Neither calculated nor measured, every value below is a machine-learned model's estimate of what the named method would find. Some random noise has been added.

Going by estimated HSE06, the incremental interstitial binding energy for the lithium interstitial trapped by the P3V cluster in α-germanium (remark: all defects neutral) should be about 2.68 eV.
The estimated HSE06 prediction for the association energy (neutral defects, > 0 is attractive) of the N$_{\mathrm{S}}$–Pd$_{\mathrm{Zn}}$ center in cubic ZnS is 3.1 eV.
Note on an interface between Yb3Ge5 and Ge (100) containing interstitial tungsten (remark: an idealized interface): best-site segregation energy (interface minus semiconductor interior) with estimated r2SCAN is -2.7 eV.
Question: For a Na_Si-Mo_i pair in Si-I, what is the binding energy (positive if bound) for neutral pair from neutral constituents in estimated HSE06? Answer: about 2.6 eV.
With exchange and correlation described by estimated HSE06, the E$_{bind}$ (energy released on pairing) for neutral pair from neutral constituents for interstitial Hf neighboring As incorporated on the O sublattice in B1 MgO is 6.53 eV.
Estimated HSE06 predicts the E$_{b}$ (neutral pair from neutral constituents, isolated defects minus complex) for Br on Ge's site next to P on Si's site in zinc-blende SiGe (F-43m, an ordered alloy) to be 1.9 eV.
Within the estimated r2SCAN approximation, the solute segregation energy (energy with the dopant at its preferred interface site less that with it in the semiconductor) for the Pd_i defect at the Zr5Ge3/SiGe (100) interface (remark: an idealized interface) takes the value about -1.9 eV.
In this work, the work of separation after relaxation for Na (110) in contact with TiO2-terminated SrTiO3 (001) across an interface containing 11.5 atoms of sulfur per square nanometre (remark: not checked against measurements) at the estimated r2SCAN level is 0.4 J/m^2.
For substitutional tin on the Ge site at the buried interface of ErGa3-covered Ge (100) (remark: an idealized interface), the interface segregation energy expected from estimated r2SCAN is about -0.2 eV.
With estimated HSE06, the association energy (energy released on pairing, with all species neutral) for one zinc atom adsorbed on the sheet next to the hafnium adatom in 1L-WS2 is 1.6 eV.
Our estimated HSE06 estimate of the binding energy (positive if they attract) (between neutral defects) for Be_Al–Ti_Al in AlAs is 2.1 eV.
The value we adopt for the estimated HSE06 binding energy (positive if they attract) (between neutral defects) of the Zr_{i}-F_{Se} complex in 2H-tungsten diselenide (P63/mmc) is about 2.2 eV.
Question: For Ag (111) deposited over nitrogen at 9.2 atoms per nm² on TiN (110) (remark: this method has passed no lab check, and failed one on pairs that react), what is the relaxed work of separation in estimated r2SCAN+rVV10? Answer: 1.9 J/m^2.
